Approximate values: calculated results with some random noise added.

According to approximate HSE06, the metastable (+1/+2) thermodynamic transition level below the conduction band edge for a pair made of Cl replacing Te and Cl replacing Te in ZnTe (#216) equals about 0.75 eV.
Going by approximate HSE06, the metastable (0/+1) thermodynamic transition level below the conduction band edge for a pair made of Ta replacing Hf and Si replacing Hf in HfZrO4 (#7, chemically ordered alloy) should be about 0.65 eV.
As for a pair made of P replacing Si and La replacing Zr in ZrSiO4 (#141), the metastable (−1/0) thermodynamic transition level below the conduction band edge with approximate HSE06 comes out at 0.58 eV.
Approximate HSE06 predicts the metastable (−2/−1) thermodynamic transition level below the conduction band edge for a pair made of a missing Zn atom and N replacing O in InGaZnO4 (#10, chemically ordered alloy) (remark: N_O–v_Zn can rearrange into a lower defect) to be 1.8 eV.
According to approximate HSE06, the metastable (0/+1) thermodynamic transition level below the conduction band edge for Zr on Hf's site next to interstitial H in HfO2 (Pca21) equals 0.64 eV.
The entry for C on O's site next to Mg on Hf's site in HfO2 (Pca21) (remark: C_O–Mg_Hf(-2) has rearranged away from the named sites; the host may rearrange around C_O–Mg_Hf(-2)) records the approximate HSE06 metastable (−3/−2) thermodynamic transition level below the conduction band edge as 2.1 eV.
The approximate HSE06 value of the metastable (−2/−1) thermodynamic transition level below the conduction band edge for Mg on Ti's site in anatase TiO2 (I41/amd) is about 2.5 eV.
Within the approximate HSE06 approximation, the metastable (−1/0) thermodynamic transition level below the conduction band edge for a pair made of P replacing Te and N replacing Te in ZnTe (#216) (remark: a lower state of N_Te–P_Te(-1) may be missing) takes the value about 1.51 eV.
The approximate HSE06 data give the metastable (+4/+5) thermodynamic transition level below the conduction band edge for a pair made of P replacing N and Be replacing Ga in alpha-GaN (remark: Be_Ga–P_N(+5) can rearrange into a lower defect; Be_Ga–P_N(+5) has rearranged away from the named sites; Be_Ga–P_N(+5) may not be converged; Be_Ga–P_N can rearrange into a lower defect) as about 2.92 eV.
The value we adopt for the approximate HSE06 metastable (+2/+3) thermodynamic transition level below the conduction band edge of Mg on Zn's site next to N on O's site in wurtzite ZnO (P63mc) (remark: the host may rearrange around Mg_Zn–N_O(+3)) is about 2.17 eV.
Modelling a pair made of Sc replacing Zr and Al replacing Zr in m-ZrO2 (remark: the host may rearrange around Al_Zr–Sc_Zr(0)) with approximate HSE06, one finds that the metastable (−1/0) thermodynamic transition level below the conduction band edge is 3.38 eV.
We report the approximate HSE06 metastable (0/+1) thermodynamic transition level below the conduction band edge for S on O's site next to Sn on Zn's site in wurtzite ZnO (P63mc) as -0.2 eV.
System: Ge replacing Y in cubic Y2O3; functional: approximate HSE06; metastable (−1/0) thermodynamic transition level below the conduction band edge: about 2.72 eV.
The approximate HSE06 metastable (−2/−1) thermodynamic transition level below the conduction band edge for a pair made of Ti replacing Si and P replacing Si in beta-Si3N4 is 1.25 eV.
